Estimated by a model fitted to DFT

## InP [F-43m], Nb_In–V_In pair, q = -1, zinc-blende
estimated r2SCAN results
rate-limiting migration barrier: 1.76 eV

## ZrO2, Ti interstitial in charge state +4, tetragonal
estimated r2SCAN results
energy barrier for diffusion (excluding formation): 2.5 eV

## CaF2 [Fm-3m], Cr_i-H_i complex
surrogate HSE06 results
binding energy (positive if they attract) (between neutral defects): 2.02 eV

## monoclinic HfO2, F on O's site next to interstitial Mn
ML-predicted HSE06 results
remark: shallow levels aren't counted
+4/+3 thermodynamic level (from VBM): 1.73 eV

## Ga2O3, vacancy-mediated Li_Ga (V_Ga partner) in charge state -5, β-phase
ML-HSE06 results
rate-limiting migration barrier: 1.61 eV

## hafnon, HfSiO4, Sc occupying one Hf site with Ga at a site normally held by Si as its nearest neighbour
ML-HSE06 results
binding energy of the neutral pair: 0.51 eV

## Al2O3 [R-3c], vacancy-mediated Ta_Al (V_Al partner) [-3], corundum
surrogate HSE06 results
migration barrier: 2.72 eV

## β-Si3N4, C in place of one Si atom paired with Ga on the Si site
estimated HSE06 results
energy released by the reaction C_Si(+1) + Ga_Si(0) → C_Si–Ga_Si(+1): 0.61 eV